## Li3RaP2 in C2/m
ML-r2SCAN meta-GGA results
electron effective mass: 0.62 m_0